Estimates, from a fitted model

Columns: ML-estimated band gap [electron-volts]; ML-estimated heat conductivity [W/(m K)]; ML-estimated formation enthalpy [eV atom⁻¹]; ML-estimated hardness [GPa]
Zn0.72Mn2.28O4, 1.9 3.9 -2.00 9
KSnAsSe0.5S4.5, 2.1 0.79 -0.59 1.0
Sm2MnIn6O14, 2.5 2.2 -2.33 9
ordered Al0.5In1.5S3 (Cmc2_1), 2.7 1.1 -0.91 3.0
Cr0.94V0.06O3, 1.4 3.3 -1.57 2.7
GdV2CrO8, 2.3 3.6 -2.74 7.3
CaFe2S4, 0.9 3.0 -1.03 2.0
Bi4Pt(SeO3)4, 2.4 1.3 -0.98 2.9
Cs2Mn2PdO4, 1.7 1.9 -1.65 4.2
Ca0.25Ge0.75As, 0.9 2.7 -0.34 4.5
SrGeTe0.99Se0.01O6, 4.4 5.7 -2.06 5.2
LaNdFe2O6, 2.1 4.0 -2.82 7.8
Sr2Sb3P3O16, 4.3 3.2 -2.43 5.0
Na2Cd3Sn2S8, 2.5 1.3 -0.80 1.6
Sr2ZnCu2(SGe)2, 1.2 7.7 -0.89 3.5
Ge5Ca2As0.4Sb4.6F, 0.61 1.9 -0.55 3.2